Neural-network predictions for real and hypothetical materials:

the Nb3Si2(110) (P4/mbm)/SrHfO3(101) (Pnma) interface was studied in ML-r2SCAN+rVV10 with HSE06 band edges (remark: this method failed a lab check), where its electron barrier height equals 1.84 eV. Within ML-r2SCAN+rVV10 with HSE06 band edges, the TiRu(110) (Pm-3m)/HfSe3(001) (P2_1/m) interface (remark: this method failed a lab check) is found to have an electron barrier height of -0.02 eV. the Cu(100) (Fm-3m)/RbLuO2(10-11) (R-3m) interface was studied in ML-r2SCAN+rVV10 with HSE06 band edges (remark: this method failed a lab check), where its electron barrier height equals 2.06 eV. Within ML-r2SCAN+rVV10 with HSE06 band edges, Fm-3m Th(100) on Pm-3m LaAlO3(110) (remark: this method failed a lab check) is found to have an electron barrier height of 0.49 eV. the FePt(101) (P4/mmm)/BaF2(111) (Fm-3m) interface was studied in ML-r2SCAN+rVV10 with HSE06 band edges (remark: this method failed a lab check), where its electron barrier height equals 3.05 eV. Within ML-r2SCAN+rVV10 with HSE06 band edges, the Zn(0001) (P6_3/mmc)/ZnSnSb2(101) (I-42d) interface (remark: this method failed a lab check) is found to have an electron barrier height of 0.36 eV. Within ML-r2SCAN+rVV10 with HSE06 band edges, the Ti3AlC(100) (Pm-3m)/La2O2Te(102) (I4/mmm) interface (remark: this method failed a lab check) is found to have an electron barrier height of 0.99 eV. Within ML-r2SCAN+rVV10 with HSE06 band edges, the NiAl(110) (Pm-3m)/ZnCr2O4(111) (Fd-3m) interface (remark: this method failed a lab check) is found to have an electron barrier height of 1.97 eV. Within ML-r2SCAN+rVV10 with HSE06 band edges, the Fe2B(001) (I4/mcm)/LaCuO2(01-12) (R-3m) interface (remark: this method failed a lab check) is found to have an electron barrier height of 1.55 eV. Within ML-r2SCAN+rVV10 with HSE06 band edges, the VNi3(112) (I4/mmm)/CaAgP(10-10) (P-62m) interface (remark: this method failed a lab check) is found to have an electron barrier height of -0.06 eV. Within ML-r2SCAN+rVV10 with HSE06 band edges, the TbTe(100) (Fm-3m)/BaSb2O6(10-11) (P-31m) interface (remark: this method failed a lab check; 4f levels left out) is found to have an electron barrier height of 0.31 eV. Within ML-r2SCAN+rVV10 with HSE06 band edges, the Yb(100) (Fm-3m)/AgTcO4(001) (I4_1/a) interface (remark: this method failed a lab check) is found to have an electron barrier height of 0.15 eV. the Nb5N6(10-10) (P6_3/mcm)/Pb3O4(100) (Pbam) interface was studied in ML-r2SCAN+rVV10 with HSE06 band edges (remark: this method failed a lab check), where its electron barrier height equals 0.02 eV. the Ta2Se3(10-1) (P2_1/m)/SrNb2O6(101) (P2_1/c) interface was studied in ML-r2SCAN+rVV10 with HSE06 band edges (remark: this method failed a lab check), where its electron barrier height equals 0.65 eV. Within ML-r2SCAN+rVV10 with HSE06 band edges, the Au(111) (Fm-3m)/Pb2ZrTiO6(110) (I4mm) [perovskite (100)] interface (remark: this method failed a lab check) is found to have an electron barrier height of 1.71 eV. the Ta2B(001) (I4/mcm)/CaF2(110) (Fm-3m) interface was studied in ML-r2SCAN+rVV10 with HSE06 band edges (remark: this method failed a lab check), where its electron barrier height equals 2.47 eV. Within ML-r2SCAN+rVV10 with HSE06 band edges, the VB(010) (Cmcm)/CdO(100) (Fm-3m) interface (remark: this method failed a lab check) is found to have an electron barrier height of -1.07 eV. the Pt(100) (Fm-3m)/MoS2(0001) (R3m) interface was studied in ML-r2SCAN+rVV10 with HSE06 band edges (remark: this method failed a lab check), where its electron barrier height equals 0.78 eV. the Hf3Ge2(110) (P4/mbm)/ZnS(111)B (F-43m) interface, fit 3 was studied in ML-r2SCAN+rVV10 with HSE06 band edges (remark: this method failed a lab check), where its electron barrier height equals 1.37 eV. Within ML-r2SCAN+rVV10 with HSE06 band edges, the RuAl(100) (Pm-3m)/Al4CO4(110) (Cmc2_1) interface (remark: this method failed a lab check) is found to have an electron barrier height of 2.54 eV. the Ni3Si(100) (Pm-3m)/CuI(111)A (F-43m) interface, fit 2 was studied in ML-r2SCAN+rVV10 with HSE06 band edges (remark: this method failed a lab check), where its electron barrier height equals 1.57 eV. Pm-3m HfIr3(110) on F-43m GaSb(111)B, fit 4 was studied in ML-r2SCAN+rVV10 with HSE06 band edges (remark: this method failed a lab check), where its electron barrier height equals 0.62 eV. Within ML-r2SCAN+rVV10 with HSE06 band edges, I4/mmm ZrH2(101) on R-3m Bi2Te2Se(0001) (remark: this method failed a lab check) is found to have an electron barrier height of -0.89 eV. Within ML-r2SCAN+rVV10 with HSE06 band edges, the Ta(110) (Im-3m)/B6O(0001) (R-3m) interface, fit 3 (remark: this method failed a lab check) is found to have an electron barrier height of 0.19 eV. the PdTe2(0001) (P-3m1)/C(110) (Fd-3m) interface, fit 2 was studied in ML-r2SCAN+rVV10 with HSE06 band edges (remark: this method failed a lab check), where its electron barrier height equals 3.81 eV. the Hf2S(10-10) (P6_3/mmc)/InF3(0001) (R-3c) interface was studied in ML-r2SCAN+rVV10 with HSE06 band edges (remark: this method failed a lab check), where its electron barrier height equals 0.17 eV. Within ML-r2SCAN+rVV10 with HSE06 band edges, the Al(110) (Fm-3m)/Dy2O3(110) (Ia-3) interface (remark: this method failed a lab check; 4f levels left out) is found to have an electron barrier height of 1.01 eV. the LaSe(100) (Fm-3m)/PtF4(110) (Fdd2) interface was studied in ML-r2SCAN+rVV10 with HSE06 band edges (remark: this method failed a lab check), where its electron barrier height equals 1.08 eV. the NiSb(10-10) (P6_3/mmc)/BN(110) (F-43m) interface was studied in ML-r2SCAN+rVV10 with HSE06 band edges (remark: this method failed a lab check), where its electron barrier height equals 2.81 eV. the NbB(010) (Cmcm)/As2Te3(201) (C2/m) interface was studied in ML-r2SCAN+rVV10 with HSE06 band edges (remark: this method failed a lab check), where its electron barrier height equals 0.20 eV. Within ML-r2SCAN+rVV10 with HSE06 band edges, the NdGa2(10-12) (P6/mmm)/Ca3GeO(110) (Imma) interface (remark: this method failed a lab check; 4f levels left out) is found to have an electron barrier height of 0.66 eV. Within ML-r2SCAN+rVV10 with HSE06 band edges, Pm-3m MgAg(100) on Fd-3m C(110), fit 4 (remark: this method failed a lab check) is found to have an electron barrier height of 4.14 eV.